Estimates, from a fitted model

Columns: ML-estimated modulus of compression [GPa]; ML-estimated formation enthalpy [eV/atom]; ML-estimated Vickers hardness [GPa]
ReAgNiFe is 180, 0.18, 3.33
Sm₆Zr₆W₂O₂₇ is 160, -3.52, 8.2
Ca₃As₂O₈ is 90, -2.61, 4.50
Cd₀.₈₇Be₀.₁₃Te [No. 216] is 44, -0.49, 1.01
KP₂ [No. 12] is 18, -0.46, 1.81
Ba₂Pt₃Au is 100, -0.78, 3.90
Rh(CuP)₂ is 140, -0.38, 4.88
TaC₀.₆₉₃B₀.₂₉₇ is 320, -0.75, 23.3
La2Dy3In4 is 55, -0.56, 1.71
Ti₃Ni₆PtO₁₃ is 190, -2.00, 8.4
MnAsPt is 110, -0.46, 3.68
CeP2Pt2 is 130, -1.11, 6.1
N(CuSb₃)₄ is 61, 0.07, 3.15
Ca₀.₃₇Er₀.₁F₂.₆₃ [No. 225] is 19, -1.93, 1.32
Nd₃ReO₈ is 140, -3.12, 8.0
Ho2PbGe2 is 72, -0.76, 2.53
Mn2SnC is 120, -0.10, 3.16
CaMnIn₄ is 52, -0.25, 2.19
SrFeBO₄ is 110, -2.60, 7.2
GdTiNbO₆ is 150, -3.34, 6.6
Sr₂ZnW₂O₉ is 100, -2.60, 6.0
NiH₂SeO₅ is 54, -1.04, 3.16
EuGe₂ is 54, -0.62, 2.27
CrCoN₃ is 180, -0.13, 12.0
TmFe₄Bi₁₂ is 64, -0.02, 1.83
Ti₃Si₀.₈₃Ge₀.₁₇C₂ is 180, -0.90, 3.44
CeB₂Pt₂N is 200, -0.90, 10.7
Co₂.₆₉Li₀.₃₁O₄ is 190, -1.32, 12.1
Ir₄Pd [No. 225] is 310, 0.04, 1.68
Ca₁.₀₁Ti₀.₉₅₉₅Hf₀.₀₅₀₅La₀.₀₁Ge₀.₉₈O₅ [No. 15] is 110, -2.91, 5.8
Be₃Al₁.₈₆Cr₀.₁₄Si₆O₁₈ is 170, -3.15, 14.5
C₂Ni is 220, 0.33, 19.0